SrAs$_2$O$_6$ in C2/c, no. 15 by ML-r2SCAN+U -> ω$_{max}$ 952 cm⁻¹
Dy$_3$CuCrS$_7$ in P6$_3$, no. 173 by ML-r²SCAN -> ω$_{max}$ 390 cm⁻¹